Estimates, from a fitted model

Columns: ML-estimated band gap [electronvolts]; ML-estimated modulus of elasticity [gigapascals]; ML-estimated static dielectric constant
ZnAg2Pb2Se2O2 (I4/mmm, no. 139), 1.14 71 56
LiScV2O7, 2.92 90 11.7
K2RuO3, 0.68 55 11.7
K2Zn3Te4, 2.52 31 10.7
Sb5ClO7, 3.10 49 16.3
Cs2P4O11, 7.39 40 5.6
RbNiI3, 1.48 19 7.3
Cs0.85Tl0.15DyS2, 3.14 64 12.9
YbB11.04Si0.96, 0.65 300 13.5
Sr0.4Ba0.6CO3, 6.31 64 8.3
Cs2SnF6 (cesium hexafluorostannate(IV)), 7.80 24 6.1
SiAg2SnS4, 2.19 39 14.5
CuGa0.89Sb0.11S2, 2.24 90 9.7
Rb4PbCl6, 4.30 18 8.4
Al0.94Fe0.06Se4Cl4, 2.13 13 5.6
Ag3Bi0.89Sb0.11S3, 1.66 23 30.7
Si0.13Mn0.87GeN2, 2.86 210 11.9
Sr2La2Fe2N5, 0.54 130 32.4
I-42m BeCdSi2As4, 1.79 110 11.9
Na0.5SiPb1.75S3.2O0.8, 2.41 44 29.0
Hf0.46Zr0.54SiO4, 7.02 280 11.3
Cd3O24P6Te4, 4.32 73 11.1
ZnSc2S0.9Se3.1 (Fd-3m, no. 227), 1.52 76 14.7
Li2Mg3Cd10GeS16, 2.90 48 8.4